Predictions of a model fitted to DFT (not calculations).

According to ML-r2SCAN+rVV10 with HSE06 band edges, Zn(0001) on a ZrO2-terminated BaZrO3(001) substrate has an n-type Schottky barrier of 1.59 eV.

At the ML-DFT (r2SCAN) level, the FeMnSc2Si2C(11-1) surface (Cm, #8) shows an electron work function of 3.55 eV.

At the ML-r2SCAN+rVV10 level, P42/mnm MgF2(100) on P4/nmm LaOCl(001) (remark: this method failed a lab check) shows an interfacial work of separation of 0.36 J/m².

At the ML-DFT (r2SCAN) level, Ir in dilute solid solution in Se (Im-3m, #229) shows a solution energy E_sol (elemental solute reference) of -0.70 eV.

According to ML-r2SCAN+rVV10, amorphous Si63Al28Pt9 oxynitride with 26% N (remark: a learned potential made the glass) has an E-modulus of 123 GPa.

According to ML-DFT (r2SCAN), Hg3Ge3B2O12 (Pc, #7) (remark: without LO-TO splitting) has a top zone-centre optical mode of 1055 cm^-1.

According to ML-r2SCAN+rVV10 with HSE06 band edges, a HfH2(101) contact to TbPO4(110) (remark: this method failed a lab check; 4f levels left out) has an n-type Schottky barrier of 2.65 eV.

According to ML-hybrid DFT (HSE06), the (001) surface of AcCrS3 (Pnma) (from the bulk band edges) has an ionization potential of 5.16 eV.